Estimates, from a fitted model

# ML-estimated melting temperature [kelvin]
Ge6Br10Se7 = 470
IrSb = 1800
K2Te5 = 720
EuFe2 = 1300
Ca3AsP = 1700
Zr2In = 1900
Ce3Cd5 = 1200
orthorhombic CaC [Cmcm, #63] = 1600
Na3NbGaS3 = 1200
As4Rh3 = 1400
NaHSrO = 1200
PrK3Br6 = 910
KBaF3 = 1300
Ta2Nb = 3000
K0.4Cs0.6Cl = 890
Cu0.5Hg0.175GeS4Pb1.575 = 1000
Cs2AgBr3 = 710
NaTaN2 = 1900
K2DyP2S7 = 1000
MgAs2Se6 = 730
cubic ZrB6 [Pm-3m, #221] = 2500
Bi2PC4IF16 = 420
Mg3(AsO4)2 = 1700
SbBr5 = 320